## Ca₆CoPt [P6₁22, #178]
ML-r²SCAN results
absorption cross section per unit volume of a small sphere in water from 400 to 700 nm: 42.6 μm²/μm³

## RhGe₂ [C2/m, #12]
ML-r²SCAN results
absorption cross section per unit volume of a small sphere in water from 400 to 700 nm: 10.1 μm²/μm³